Estimated by a model fitted to DFT

zircon-type TbVO₄(100)/trigonal CaO₂H₂(0001) / estimated r²SCAN+rVV10 / work of separation per unit area 0.6 J/m^2
Fm-3m Pt(111) on Pnma BeAl2O4(100) / estimated r²SCAN+rVV10 (remark: this method failed a lab check: work of separation) / work of separation per unit area 1.6 J/m^2
cubic LaCd(100)/cubic TiN(100) / estimated r²SCAN+rVV10 / work of separation per unit area 1.6 J/m^2
cubic InP(110)/tetragonal RuIn₃(101) / estimated r²SCAN+rVV10 / work of separation per unit area 1.6 J/m^2
Fm-3m ScB12(111) on Fd-3m LaMg2(111) / estimated r²SCAN+rVV10 / work of separation per unit area 4.6 J/m^2
cubic CuI(110)/half-Heusler YPtSb(110) / estimated r²SCAN+rVV10 / work of separation per unit area 0.9 J/m^2
F-43m NiMnSb(110) on I-43d Bi4Si3O12(110) / estimated r²SCAN+rVV10 (remark: this method failed a lab check: work of separation) / work of separation per unit area 1.1 J/m^2
cubic NaBr(100)/cubic GaN(110) / estimated r²SCAN+rVV10 / work of separation per unit area 0.4 J/m^2
P212121 ZnO2H2(010) on Pnma BaBr2(001) / estimated r²SCAN+rVV10 / work of separation per unit area 1 J/m^2
orthorhombic TcP₃(100)/tetragonal Ca₄As₂O(001) / estimated r²SCAN+rVV10 / work of separation per unit area 0.9 J/m^2
Chevrel-phase Mo₃Te₄(011̄2)/cubic Ge(110) / estimated r²SCAN+rVV10 (remark: this method failed a lab check: work of separation) / work of separation per unit area 0.8 J/m^2
I-42d CuBSe2(103) on R-3m Sr3P2O8(0001) / estimated r²SCAN+rVV10 / work of separation per unit area 0.6 J/m^2
cubic antiperovskite K₃AuO(110)/cubic GaP(110) / estimated r²SCAN+rVV10 / work of separation per unit area 0.6 J/m^2
Pnma PdSi(011) on Fd-3m ZrW2(100) / estimated r²SCAN+rVV10 / work of separation per unit area 4.5 J/m^2
cubic ZrN(100)/hexagonal Be(101̄0) / estimated r²SCAN+rVV10 / work of separation per unit area 2.1 J/m^2
β-Ta₂N(112̄1̄)/tetragonal CuGaTe₂(110) / estimated r²SCAN+rVV10 (remark: this method failed a lab check: work of separation) / work of separation per unit area 2 J/m^2
hexagonal AuSn(0001)/B2 TiRe(110) / estimated r²SCAN+rVV10 / work of separation per unit area 3.4 J/m^2
orthorhombic Co₂Si(001)/zinc-blende ZnTe(110) / estimated r²SCAN+rVV10 (remark: this method failed a lab check: work of separation) / work of separation per unit area 1.7 J/m^2
hexagonal WN(0001)/rhombohedral Ni₃Se₂(101̄1) / estimated r²SCAN+rVV10 / work of separation per unit area 3.1 J/m^2
P63/mmc Mg(10-11) on I4/mmm TiAl3(101) / estimated r²SCAN+rVV10 / work of separation per unit area 2.1 J/m^2
cubic NiAl(111)/orthorhombic Y₃Ge₄(001) / estimated r²SCAN+rVV10 / work of separation per unit area 2.7 J/m^2
Cmcm Y3Ge4(001) on Pm-3m LuPd(110) / estimated r²SCAN+rVV10 / work of separation per unit area 2 J/m^2
P42/mnm TaO2(101) on Fm-3m Ag(111) / estimated r²SCAN+rVV10 / work of separation per unit area 1.2 J/m^2
Pm-3m YPt3(100) on Pm-3m CoGa(111) / estimated r²SCAN+rVV10 / work of separation per unit area 4.1 J/m^2
orthorhombic Cu₂SnTe₃(101)/cubic Nb₃Ge(111) / estimated r²SCAN+rVV10 / work of separation per unit area 2.9 J/m^2
hexagonal SrAg₅(101̄0)/hexagonal Zr₃Al₃C₅(0001) / estimated r²SCAN+rVV10 / work of separation per unit area 2 J/m^2
δ-Ni₂Si(100)/hcp Os(0001) / estimated r²SCAN+rVV10 / work of separation per unit area 4.4 J/m^2
NaCl-type ErAs(100)/pyrite-type CuS₂(100) / estimated r²SCAN+rVV10 / work of separation per unit area 1.1 J/m^2
hexagonal Hf(101̄1)/cubic MgAu(110) / estimated r²SCAN+rVV10 / work of separation per unit area 2.8 J/m^2
SiO₂(001) (P4₁2₁2)/monoclinic InNbO₄(010) / estimated r²SCAN+rVV10 / work of separation per unit area 2.6 J/m^2
orthorhombic YGe(111)/tetragonal Pd₄S(110) / estimated r²SCAN+rVV10 / work of separation per unit area 3.3 J/m^2
tetragonal BaAu₂O₄(112)/cubic SrTe(100) / estimated r²SCAN+rVV10 / work of separation per unit area 1.5 J/m^2